Formula  Space group  Method  Color coordinate L*
LaScZn  No. 129  ML-r²SCAN  81